formula; symmetry; theory; remark; result
Ni3Ga2; P-1; ML-r²SCAN; -; shear modulus of elasticity 64 GPa
rhombohedral K12LaNb3O16; R3m; ML-r²SCAN; -; shear modulus of elasticity 17 GPa
monoclinic Ca2Cu3Ge2; C2/m; ML-r²SCAN; -; ΔHf -0.3 eV atom⁻¹
CuHgBeZnAlTe5; P1; ML-HSE06; -; estimated energy gap 1.9 eV
rhombohedral Gd6WO12; R-3; ML-r²SCAN; -; r2SCAN-BTE orientationally averaged lattice thermal conductivity at 300 K in the isotopically pure limit 4 W/(m K)
Pt2B; Pnnm; ML-r²SCAN; -; bulk resistivity at room temperature 10 μΩ-cm
a-As0.07Te0.64Se0.29; -; ML-r2SCAN+rVV10; a learned potential made the glass; Young's modulus E 18 GPa
Ge0.875Hf0.125/Ge0.9375Sn0.0625 on Ge(001); -; ML-HSE06+SOC; this method failed a lab check; valence-band edge of Ge0.875Hf0.125 above that of Ge0.9375Sn0.0625 -0.2 eV
SrHfO3/LaGaO3, coherently strained to (001)-oriented Ba0.5Sr0.5Zr0.75Hf0.25O3; -; an ML model of a dielectric-dependent hybrid+SOC; this method failed a lab check; conduction-band edge of LaGaO3 above that of SrHfO3 -0.8 eV
orthorhombic EuMg; Pnma; ML-r²SCAN; -; bulk elastic modulus 24 GPa
a-HfO2 with a Ga3Ni metal gate, with 2 O/nm² at the interface; -; ML-r²SCAN; "a learned potential made the glass; this method failed a lab check"; eWF 4.3 eV
Y5Sb2; C2/c; ML-r2SCAN+rVV10; -; shear modulus of elasticity 29 GPa
a-Bi0.64Ti0.36O1.68; -; ML-r2SCAN+rVV10; a learned potential made the glass; Young's modulus E 64 GPa
a-SiAlOxNy (Si:Al = 54:46, O:N = 83:17); -; ML-HSE06; a learned potential made the glass; estimated E_gap (incl. tail states) 4.7 eV
a-Ge0.5Si0.08Sb0.22Te0.2; -; ML-r2SCAN with HSE06's shift; "a learned potential made the glass; this method failed a lab check"; estimated E_Tauc 0.3 eV
Zr2Pd/InGaAs2 (110) Schottky junction; -; ML-r2SCAN with HSE06 band edges; this method failed a lab check; Schottky barrier to the conduction band -0.2 eV
cubic Ni9Se8; Fm-3m; ML-r²SCAN; -; Drude plasma energy ħΩ_p 2.8 eV
hexagonal Sc4C2SeS; P-6m2; ML-r²SCAN; -; bulk elastic modulus 128 GPa
PdGa/6H-SiC (000-1) Schottky junction; -; ML-r2SCAN with HSE06 band edges; this method failed a lab check; Schottky barrier to the conduction band 1.6 eV
orthorhombic Ag2BeSiSe4; Pna2_1; ML-r2SCAN+rVV10; without LO-TO splitting; ω_max(Γ) 524 cm-1
Ba2UO5; Pnma; ML-r2SCAN+U; without LO-TO splitting; ω_max(Γ) 757 cm-1
NbS/InP (110) Schottky junction; -; ML-r²SCAN; -; interfacial energy σ 0.3 J m⁻²
a-HfSiO4 with a crystalline Hf3TaN4 metal gate, with 2 O/nm² at the interface; -; ML-r²SCAN; "a learned potential made the glass; this method failed a lab check"; eWF 4.3 eV
tetragonal Cu4O2SeS; I-42m; ML-r2SCAN+rVV10; -; bulk elastic modulus 111 GPa